{"formula": "Sn in Co at 800 K", "xc": "ML-r²SCAN", "free energy of grain boundary segregation [eV]": -0.6}
{"formula": "bilayer AgNH3Br", "xc": "ML-r2SCAN+rVV10", "remark": "this method failed a lab check", "interlayer separation energy [J m⁻²]": 0.33}